These calculated values have been blurred a little, so none is exact

crystal	space group	case	theory	remark	(+3/+2) level measured from the valence band maximum [eV]
alpha-Al2O3	R-3c	missing Al atom beside Si in place of one Al atom	approximate HSE06	Si_Al–v_Al(+3) can rearrange into a lower defect; the host may rearrange around Si_Al–v_Al(+3); Si_Al–v_Al(+2) can rearrange into a lower defect; the host may rearrange around Si_Al–v_Al(+2); Si_Al–v_Al can rearrange into a lower defect	0.23